Estimates, from a fitted model

Columns: ML-estimated elastic constant C12 [gigapascals]; ML-estimated bulk modulus [GPa]; ML-estimated thermal conductivity κ [W/mK]; ML-estimated heat of formation [eV atom⁻¹]
Pd₁.₀₁₂₅Mn₀.₉₇₅Te₀.₅₁₂₅Se₀.₅ | 67 73 1.44 -0.55
Fd3̄m Ho₂S₇Ti₂ | 50.0 90 0.88 -1.84
Cu₂O₄Si | 105 100 5.4 -1.79
Ti₀.₉₂V₀.₀₈ | 85 100 11.1 -0.01
MnMoNb | 117 210 23.1 -0.10
Be2SnO4 | 128 190 13.9 -2.58
Pm3̄m PbMg₀.₁Nb₀.₉O₃ | 83 110 1.56 -2.29
Fe₀.₂₉Ni₀.₇₁ | 147 180 134 -0.09
VZr | 86 110 15.0 -0.05
Ge₃Ir₅ | 185 250 6.3 -0.25
Ba₃Si₃.₈₈Ge₀.₁₂ | 22.7 36 0.88 -0.52
MnGe0.05Al0.95Cu2 | 97 110 47.5 -0.17
AlB₂Mo₅ | 154 260 23.2 -0.37
Al0.736Ga0.064Co6.32W0.88 | 169 210 19.3 -0.09
C₁₂Fe₈Nd₂₁Sn₇ | 43.9 80 1.67 -0.52
Mn2Ag | 72 90 35.7 0.04
Sm4CdFe2Ir | 47.4 68 3.86 -0.29
Ge₂K₆O₇ | 25.3 42 1.78 -2.01
Au₇Ga₁₆Hf₆ | 92 120 12.2 -0.45
Fe₁.₁Rh₀.₉ | 167 190 49.6 -0.14
Cu₀.₅₇₉₅Co₀.₀₃₀₅Al₂.₂₆O₄ | 159 210 7.8 -3.02
Fe0.46Mn0.54 | 86 120 16.9 -0.03
Hf0.89Y0.11O1.909 | 143 190 2.95 -3.87
Pm3̄m PbMg₀.₉Se₀.₁O₃ | 90 130 3.36 -1.71